Estimated by a model fitted to DFT

Calculations on the N vacancy and the La-on-Ga substitution side by side in hexagonal GaN with ML-HSE06 yield a binding energy (positive if they attract) (La_Ga(0) + v_N(+3) → La_Ga–v_N(+3)) of 1.42 eV.

With ML-predicted HSE06, we obtain for the first-neighbour pair formed by a single Fe interstitial and a single As atom replacing O in θ-Al2O3 a binding energy at E_F = the conduction band's bottom of 0.52 eV.

Calculations on the F_O-Ni_i complex in monoclinic HfO2 with ML-HSE06 (remark: shallow levels aren't counted) yield a transition level below conduction band (+3/+2) of 3.72 eV.

With surrogate HSE06, we obtain for a complex of an Al_Ge substitution and substitutional In on the Ge sublattice in germanium a binding energy (positive if they attract) (Al_Ge(-1) + In_Ge(-1) + h⁺ → Al_Ge–In_Ge(-1)) of -0.27 eV.

With estimated HSE06, we obtain for a nearest-neighbor pair of a Mn interstitial and Ca at an In site in In0.5Ga0.5As, with In and Ga in alternate (001) planes (the real alloy is mostly random) a stabilization energy of the pair in Ca_In(-1) + Mn_i(+1) → Ca_In–Mn_i(0) of 0.59 eV.

Calculations on Nb on the Mg site paired with a Mg vacancy in charge state +1 in rock-salt MgO with ML-estimated HSE06 yield a migration enthalpy of 3.52 eV.

With ML-estimated HSE06, we obtain for the nearest-neighbour configuration of substitutional Ba on the Si site and interstitial Si in ZrSiO4 (space group I41/amd) a binding energy for Ba_Si(-2) + Si_i(-2) → Ba_Si–Si_i(-4) of -0.65 eV.

Calculations on the first-neighbour pair formed by substitutional Li on the C site and Sn occupying one C site in diamond (C) with ML-predicted HSE06 yield a binding energy (positive if they attract) (Li_C(0) + Sn_C(0) → Li_C–Sn_C(0)) of 5.44 eV.

Calculations on a N_O substitution beside In replacing a Sr atom in tetragonal SrTiO3 with ML-estimated HSE06 yield a fixed-charge binding energy (q = +5) of 0.34 eV.

With surrogate HSE06, we obtain for a Mn_i interstitial beside S at an O site in bixbyite In2O3 (space group Ia-3) (remark: shallow levels aren't counted) a distance of the +5/+3 level below the conduction band of 1.78 eV.

Calculations on a single Be interstitial in the first coordination shell of Ti on the Zr sublattice in monoclinic ZrO2 (space group P21/c) with surrogate HSE06 (remark: shallow levels aren't counted) yield a ε(+1/0) above the valence band maximum of 4.46 eV.

With ML-estimated HSE06, we obtain for beryllium at a silicon site next to an extra, interstitial nitrogen atom in 4H-SiC a reaction energy gain for Be_Si(0) + N_i(+2) → Be_Si–N_i(+2) of 3.29 eV.

With surrogate HSE06, we obtain for a S_O substitution next to the zirconium vacancy in HfZrO4 (space group Pc) (an ordered alloy) a binding energy (positive if they attract) (S_O(+2) + v_Zr(-2) → S_O–v_Zr(0)) of 5.37 eV.

Calculations on Sn(i) carrying total charge +2 in ZnTe (zinc-blende) with surrogate r2SCAN yield a rate-limiting migration barrier of 1.03 eV.

With estimated HSE06, we obtain for the Mn_i-Ni_i complex in bulk 2H-MoS2 a pair binding energy for a Fermi level at mid-gap of 0.07 eV.

With surrogate HSE06, we obtain for the S_N-C_i pair in w-AlN a defect-pair binding energy for S_N(+1) + C_i(+2) → S_N–C_i(+3) of -1.09 eV.

With ML-predicted r2SCAN, we obtain for Pd on interstitial sites in the +2 charge state in rhombohedral LiTaO3 a migration barrier of 1.84 eV.

Calculations on the nearest-neighbour pair of a single Mg atom replacing B and a single Mn atom replacing B in h-BN with ML-HSE06 yield a neutral-state association energy of 1.75 eV.

Calculations on the Sr_Si-O_i pair in alpha-quartz SiO2 with ML-estimated HSE06 yield a binding energy (positive if they attract) (Sr_Si(-1) + O_i(0) → Sr_Si–O_i(-1)) of 2.24 eV.

Calculations on C on the Si sublattice as a nearest neighbour of Zr on the Si sublattice in beta-Si3N4 (space group P63/m) with ML-predicted HSE06 (remark: shallow levels aren't counted) yield a transition level above valence band (0/-1) of 3.55 eV.

Calculations on a nearest-neighbor pair of Be replacing a Ca atom and B at a Ca site in CaF2 (space group Fm-3m) with estimated HSE06 (remark: shallow levels aren't counted) yield a transition level above valence band (+2/+1) of 1.21 eV.

With ML-predicted HSE06, we obtain for the first-neighbour pair formed by a single Ni atom replacing Sn and one N atom in place of a host O atom in rutile SnO2 (space group P42/mnm) (remark: shallow levels aren't counted) a (-1/-2) level measured from the valence band maximum of 2.22 eV.

Calculations on Al on Ga's site next to Ge on Zn's site in InGaZnO4 (space group P2/m) (an ordered alloy) with surrogate HSE06 yield a binding energy evaluated at mid-gap of -0.02 eV.

Calculations on a complex of Al replacing a Si atom and Na on the Si site in silicon with ML-estimated HSE06 yield a binding energy associated with Al_Si(-1) + Na_Si(+1) → Al_Si–Na_Si(0) of 1.16 eV.

Calculations on a Co atom at an interstitial site beside Sc on the Ga site in zinc-blende GaAs (space group F-43m) with estimated HSE06 yield a charge-neutral pair binding energy of 0.15 eV.

With ML-predicted HSE06, we obtain for a nearest-neighbor pair of Mg in place of one Cd atom and Br on the Te site in zinc-blende CdTe a binding energy (attraction positive) for Br_Te(+1) + Mg_Cd(0) → Br_Te–Mg_Cd(+1) of 0.2 eV.

With ML-HSE06, we obtain for a nearest-neighbor pair of a H atom at an interstitial site and Se at a S site in tungstenite (WS2) (space group P63/mmc) a binding energy (positive if they attract) (Se_S(0) + H_i(+1) → Se_S–H_i(+1)) of 0.12 eV.

With ML-estimated HSE06, we obtain for the C interstitial in the +4 charge state in Si2N2O (space group Cmc21) (orthorhombic) a hopping barrier for long-range diffusion of 1.77 eV.

Calculations on a complex of a Co atom at an interstitial site and an extra, interstitial F atom in zinc-blende InP with ML-predicted HSE06 yield a E_B (neutral) of 1.72 eV.

With estimated r2SCAN, we obtain for Ti_Be–V_Be pair, q = 0 in BeO (space group P63mc) (wurtzite) a kinetic barrier to long-range diffusion of 2.28 eV.

Calculations on interstitial Na in the first coordination shell of Na substituting for Ge in quartz-type GeO2 with estimated HSE06 yield a binding energy associated with Na_Ge(-3) + Na_i(+1) → Na_Ge–Na_i(-2) of 3 eV.